Estimates from a network trained on simulations (not first-principles results):

ML-r2SCAN run on V3Mo4N5 (P-6m2) finished: formation enthalpy = -0.84 eV/atom